| compound | symmetry | theory | remark | predicted Eg [eV] |
|---|---|---|---|---|
| Ag2MgSnS4 | P-1, #2 | an ML model of an optimally tuned hybrid with spin-orbit coupling | - | 2.34 |
| Cs3WF7 | P4/mbm | ML-HSE06 | - | 2.23 |
| Hf7TiO16 | P-1 | ML-DD-RSH-CAM with spin-orbit coupling | - | 5.65 |
| Ti3TaS4 | P-6m2, #187 | ML-HSE06 | - | 0.00 |
| Cs2W2O7 | Cmce, #64 | ML-HSE06 | - | 5.56 |
| AgAuF6 | R-3, #148 | ML-HSE06 | - | 1.38 |
| K2LaSb4O12Cl | R-3 | ML-HSE06 | - | 4.04 |
| NdInSn3S12 | P61, #169 | ML-evGW0 | 4f levels left out | 2.79 |
| SrSiS3 | P63mc, #186 | ML-HSE06+D3 | - | 2.61 |
| Li4La2NiGe3Rh5 | P3m1, #156 | ML-HSE06 | - | 0.00 |
| AgAsSe3 | P-1, #2 | ML-HSE06 | - | 1.14 |
| CaAgSn | F-43m, #216 | ML-HSE06 | - | 0.00 |